crystal; space group; system; functional; remark; result
Bi₂O₁₁Si₄(101) surface; No. 1; -; ML-DFT-PBEsol; -; valence band maximum below the vacuum level 6.5 eV
K₈SbSc₆(0001) surface; No. 148; -; ML-DFT-r2SCAN; -; E_vac − EF 2.3 eV
Sc2Ni2Rh4C; I4/mmm; -; ML-DFT-r2SCAN; -; intraband plasma frequency 3.5 eV
TiSe₂/monolayer WS₂ junction; -; -; ML-r2SCAN+rVV10; -; rigid work of separation 0.3 J/m^2
PbHf0.25Sn0.75O3/KTaO3 on PbZr0.25Sn0.75O3(001); -; -; an ML model of a dielectric-dependent hybrid + SOC; this method failed a lab check; band offset VBM(PbHf₀.₂₅Sn₀.₇₅O₃) − VBM(KTaO₃) 0.5 eV
AlFeCu3Sb4; C2/m; -; ML-DFT-r2SCAN; -; incompressibility 74 GPa
a-N₀.₉Nd₀.₁O₂.₄ on GaN; -; -; ML-r2SCAN with hybrid band edges; "a learned potential made the glass; this method failed a lab check; 4f levels left out"; band offset CBM(N₀.₉Nd₀.₁O₂.₄) − CBM(GaN) 2.6 eV
CuO₁₂Sc₆; No. 148; -; ML-DFT-r2SCAN; -; intraband plasma frequency 0.9 eV
K2Na2BeP2; R-3m; Y on P's site, in the growth that favours it most; ML-r2SCAN+rVV10 with HSE06 band edges; further charges may be stable; formation energy (EF = Eg/2) 3.2 eV
SmN3Be2; P6/mmm; (10-11) surface; ML-RPBE; -; DFT-RPBE adsorption energy E_ads of H -0.8 eV
spinel O₄Sc₂Zn; -; substitutional nitrogen on the oxygen site; ML-r2SCAN with HSE06 band edges; further charges may be stable; (+/0) CTL above the VBM 1.5 eV
N₇Nb₂Sc₄Ti₄; No. 115; -; ML-DFT-r2SCAN; -; incompressibility 210 GPa
La₄O₅Se; No. 71; -; ML-r2SCAN+rVV10; -; estimated E_gap 2.5 eV
ordered CaPt₂As₀.₅P₁.₅; No. 115; -; ML-DFT-HSE06; -; estimated E_gap 0.0 eV
amorphous SiO₂/HfO₂ interface modified by an oxide layer of 75 at.% In and 25 at.% Tc on a cation basis; -; -; ML-DFT-r2SCAN; "a learned potential made the glass; this method failed a lab check; the HfO2 is largely crystalline"; ΔVth -0.16 V
Na/c-BN(110) contact; -; -; ML-r2SCAN with HSE06 band edges; this method failed a lab check; n-type SBH 1.3 eV
AgMg(110) coating on AlPO₄(101̄2); -; -; ML-r2SCAN+rVV10 with HSE06 band edges; -; n-type SBH 2.2 eV
AlNa₃O₇Si₂; No. 62; -; ML-DFT-HSE06; -; estimated E_gap 6.0 eV
HfPt₂Sc₃(013) surface; No. 26; -; ML-DFT-r2SCAN; -; surface formation energy 1.6 J/m^2
BBiSc₃; No. 221; -; ML-DFT-r2SCAN; -; mean linear CTE at room temperature 10 ×10⁻⁶ K⁻¹
antifluorite K₂S(110)/tetragonal In₂S₃(001) interface; -; -; ML-r2SCAN+rVV10; this method failed a lab check; ideal work of separation (W_sep) 0.7 J/m^2
MoNbO₆Sn; No. 102; -; ML-r2SCAN+U; -; E_form -2.3 eV atom⁻¹
Pt₂SnTi; No. 225; -; ML-DFT-r2SCAN; -; E_form -0.6 eV atom⁻¹
a-SiO₂/a-HfO₂ interface with ThO_x interlayer; -; -; ML-DFT-r2SCAN; "a learned potential made the glass; this method failed a lab check; the HfO2 is largely crystalline"; ΔVth -0.41 V
Cd₆O₈Pd; No. 225; migration of the cadmium vacancy, ion charge: 2, path: the easiest; ML-r2SCAN on a learned potential's paths; -; migration barrier 0.8 eV
MgLaGaO4; I4mm; -; ML-DFT-r2SCAN; -; rigidity modulus 89 GPa
N₂Nd₄Se₃; No. 15; selenium antisite on the nitrogen site; ML-DFT-HSE06; "further charges may be stable; 4f levels left out"; (+/0) CTL above the VBM 2.3 eV
InₓAl₁₋ₓSb (x = 0.25)/InₓAl₁₋ₓAs (x = 0.6875), strained to InP (001); -; -; ML-HSE06 + SOC; this method failed a lab check; band offset CBM(In₀.₆₈₇₅Al₀.₃₁₂₅As) − CBM(In₀.₂₅Al₀.₇₅Sb) -0.6 eV
InN₅Ti₃; No. 63; -; ML-r2SCANh; -; low-frequency dielectric constant 122
orthorhombic YCuS₂(100) with a cubic Ge(100) overlayer; -; -; ML-r2SCAN+rVV10 with HSE06 band edges; -; band offset VBM(Ge) − VBM(YCuS₂) 1.8 eV
Zn in Ta at 600 K; -; -; ML-DFT-r2SCAN; -; free energy of solute segregation to grain boundaries -0.8 eV
Ba₂FInO₃; No. 129; substitutional chlorine on the oxygen site, in the growth limit that most favours this defect; ML-r2SCAN with HSE06 band edges; further charges may be stable; formation energy (EF = Eg/2) 1.3 eV